{"formula": "PbHfO3–Ca0.5Ba0.5HfO3 heterointerface, coherently strained to (001)-oriented SrHf0.75Sn0.25O3", "xc": "an ML model of a dielectric-dependent hybrid + spin-orbit coupling", "remark": "this method failed a lab check", "ΔE_v (PbHfO3 relative to Ba0.5Ca0.5HfO3) [eV]": 1.2}
{"formula": "La0.5Bi0.5AlO3/Ba0.5Ca0.5Sn0.75Ti0.25O3 on BaGeO3(001)", "xc": "an ML model of a dielectric-dependent hybrid + spin-orbit coupling", "remark": "this method failed a lab check", "ΔE_v (La0.5Bi0.5AlO3 relative to Ba0.5Ca0.5Sn0.75Ti0.25O3) [eV]": 0.8}
{"formula": "LaAlO3–CaSnO3 heterointerface, coherently strained to (001)-oriented YInO3", "xc": "an ML model of a dielectric-dependent hybrid + spin-orbit coupling", "remark": "this method failed a lab check", "ΔE_v (LaAlO3 relative to CaSnO3) [eV]": 0.8}
{"formula": "β-Al1.25In0.25Ga0.5O3–β-Al0.5In0.25Ga1.25O3 heterointerface, coherently strained to (010)-oriented β-AlGaO3", "xc": "an ML model of a dielectric-dependent hybrid + spin-orbit coupling", "remark": "this method failed a lab check", "ΔE_v (β-Al1.25In0.25Ga0.5O3 relative to β-Al0.5In0.25Ga1.25O3) [eV]": -0.3}
{"formula": "β-Ga2O3–β-Ga0.75Al1.25O3 heterointerface, coherently strained to (−201)-oriented β-Ga2O3", "xc": "an ML model of a dielectric-dependent hybrid + spin-orbit coupling", "remark": "this method failed a lab check", "ΔE_v (β-Ga2O3 relative to β-Al1.25Ga0.75O3) [eV]": 0.3}
{"formula": "β-Al0.75In0.5Ga0.75O3–β-Ga0.5Al1.5O3 heterointerface, coherently strained to (010)-oriented β-Al0.75In0.25GaO3", "xc": "an ML model of a dielectric-dependent hybrid + spin-orbit coupling", "remark": "this method failed a lab check", "ΔE_v (β-Al0.75In0.5Ga0.75O3 relative to β-Al1.5Ga0.5O3) [eV]": 0.2}
{"formula": "β-AlGa0.75In0.25O3–β-Al0.75In0.5Ga0.75O3 heterointerface, coherently strained to (010)-oriented β-Al0.5In0.5GaO3", "xc": "an ML model of a dielectric-dependent hybrid + spin-orbit coupling", "remark": "this method failed a lab check", "ΔE_v (β-AlIn0.25Ga0.75O3 relative to β-Al0.75In0.5Ga0.75O3) [eV]": -0.1}
{"formula": "SrSnO3–LaScO3 heterointerface, coherently strained to (001)-oriented SrHfO3", "xc": "an ML model of a dielectric-dependent hybrid + spin-orbit coupling", "remark": "this method failed a lab check", "ΔE_v (SrSnO3 relative to LaScO3) [eV]": -0.6}
{"formula": "β-Al1.25Ga0.75O3/β-Al1.25In0.25Ga0.5O3 on β-Ga2O3(−201)", "xc": "an ML model of a dielectric-dependent hybrid + spin-orbit coupling", "remark": "this method failed a lab check", "ΔE_v (β-Al1.25Ga0.75O3 relative to β-Al1.25In0.25Ga0.5O3) [eV]": -0.2}
{"formula": "SrTi0.75Sn0.25O3–CaSnO3 heterointerface, coherently strained to (001)-oriented BiAl0.25Sc0.75O3", "xc": "an ML model of a dielectric-dependent hybrid + spin-orbit coupling", "remark": "this method failed a lab check", "ΔE_v (SrSn0.25Ti0.75O3 relative to CaSnO3) [eV]": 0.8}
{"formula": "β-In0.5Al1.5O3–β-Ga0.75Al1.25O3 heterointerface, coherently strained to (−201)-oriented β-Al0.25Ga1.75O3", "xc": "an ML model of a dielectric-dependent hybrid + spin-orbit coupling", "remark": "this method failed a lab check", "ΔE_v (β-Al1.5In0.5O3 relative to β-Al1.25Ga0.75O3) [eV]": 0.3}
{"formula": "CaTi0.5Sn0.5O3–YSc0.25Al0.75O3 heterointerface, coherently strained to (001)-oriented BaSnO3", "xc": "an ML model of a dielectric-dependent hybrid + spin-orbit coupling", "remark": "this method failed a lab check", "ΔE_v (CaSn0.5Ti0.5O3 relative to YAl0.75Sc0.25O3) [eV]": -0.2}
{"formula": "Ca0.5Pb0.5Zr0.5Ge0.5O3–NaSbO3 heterointerface, coherently strained to (001)-oriented Sr0.5Ca0.5Zr0.5Ti0.5O3", "xc": "an ML model of a dielectric-dependent hybrid + spin-orbit coupling", "remark": "this method failed a lab check", "ΔE_v (Ca0.5Pb0.5Zr0.5Ge0.5O3 relative to NaSbO3) [eV]": 1.7}
{"formula": "NaTaO3–LaY0.5Al0.5O3 heterointerface, coherently strained to (001)-oriented NdScO3", "xc": "an ML model of a dielectric-dependent hybrid + spin-orbit coupling", "remark": "this method failed a lab check", "ΔE_v (NaTaO3 relative to LaAl0.5Y0.5O3) [eV]": 0.1}
{"formula": "PbHfO3–BiIn0.5Ga0.5O3 heterointerface, coherently strained to (001)-oriented BiAl0.75Sc0.25O3", "xc": "an ML model of a dielectric-dependent hybrid + spin-orbit coupling", "remark": "this method failed a lab check", "ΔE_v (PbHfO3 relative to BiGa0.5In0.5O3) [eV]": 0.1}
{"formula": "β-Ga0.75Al1.25O3–β-In0.25Al0.75GaO3 heterointerface, coherently strained to (010)-oriented β-Al1.5Ga0.5O3", "xc": "an ML model of a dielectric-dependent hybrid + spin-orbit coupling", "remark": "this method failed a lab check", "ΔE_v (β-Al1.25Ga0.75O3 relative to β-Al0.75In0.25GaO3) [eV]": -0.1}
{"formula": "β-Al1.25Ga0.75O3/β-In0.25Ga1.75O3 on β-In0.5Ga1.5O3(−201)", "xc": "an ML model of a dielectric-dependent hybrid + spin-orbit coupling", "remark": "this method failed a lab check", "ΔE_v (β-Al1.25Ga0.75O3 relative to β-In0.25Ga1.75O3) [eV]": -0.2}
{"formula": "β-Al0.25In0.25Ga1.5O3–β-AlGa0.75In0.25O3 heterointerface, coherently strained to (001)-oriented β-Al0.5In0.5GaO3", "xc": "an ML model of a dielectric-dependent hybrid + spin-orbit coupling", "remark": "this method failed a lab check", "ΔE_v (β-Al0.25In0.25Ga1.5O3 relative to β-AlIn0.25Ga0.75O3) [eV]": 0.2}
{"formula": "PbZr0.25Hf0.75O3/SrSnO3 on Sr0.5Pb0.5SnO3(001)", "xc": "an ML model of a dielectric-dependent hybrid + spin-orbit coupling", "remark": "this method failed a lab check", "ΔE_v (PbZr0.25Hf0.75O3 relative to SrSnO3) [eV]": 1.4}
{"formula": "β-Ga0.75Al1.25O3–β-In0.5Al1.5O3 heterointerface, coherently strained to (001)-oriented β-Al0.75Ga1.25O3", "xc": "an ML model of a dielectric-dependent hybrid + spin-orbit coupling", "remark": "this method failed a lab check", "ΔE_v (β-Al1.25Ga0.75O3 relative to β-Al1.5In0.5O3) [eV]": 0.0}
{"formula": "AgTaO3–Ba0.5Sr0.5Zr0.75Sn0.25O3 heterointerface, coherently strained to (001)-oriented PbSn0.5Ti0.5O3", "xc": "an ML model of a dielectric-dependent hybrid + spin-orbit coupling", "remark": "this method failed a lab check", "ΔE_v (AgTaO3 relative to Ba0.5Sr0.5Zr0.75Sn0.25O3) [eV]": 1.0}
{"formula": "KTaO3/LaSc0.75Lu0.25O3 on LaInO3(001)", "xc": "an ML model of a dielectric-dependent hybrid + spin-orbit coupling", "remark": "this method failed a lab check", "ΔE_v (KTaO3 relative to LaSc0.75Lu0.25O3) [eV]": -0.1}
{"formula": "SrGe0.25Sn0.75O3–BiScO3 heterointerface, coherently strained to (001)-oriented SrTiO3", "xc": "an ML model of a dielectric-dependent hybrid + spin-orbit coupling", "remark": "this method failed a lab check", "ΔE_v (SrSn0.75Ge0.25O3 relative to BiScO3) [eV]": -1.5}
{"formula": "β-AlIn0.25Ga0.75O3/β-Al1.25In0.5Ga0.25O3 on β-Ga2O3(010)", "xc": "an ML model of a dielectric-dependent hybrid + spin-orbit coupling", "remark": "this method failed a lab check", "ΔE_v (β-AlIn0.25Ga0.75O3 relative to β-Al1.25In0.5Ga0.25O3) [eV]": 0.1}